Estimates, from a fitted model

ML-estimated thermal conductivity [W/mK]
NbRuSb2Ta: 6.4
CoGeHf: 5.4
Ag4Bi2FeGa2S9: 0.463
CdNaSb (P4/nmm): 1.19
F8NdSb: 1.48
Be2CaSb2: 7.3
H2Ho2O19Sn6Tb2: 2.40
CrGeS3: 3.58
Sr0.0202Ca0.9878Mg0.984Mn0.003Fe0.005C2O6: 5.4
La0.8Y0.2WN3 (R3c): 4.28
Sc0.83Yb0.17FeO3: 4.96
Si2S6Pt3: 8.1
AgK3Te2: 1.09
Bi2Br3I6K3 (P-3m1): 0.270
Nd0.6La0.4N0.94 (Fm-3m): 2.89
Cs2Li2S3Sn: 0.77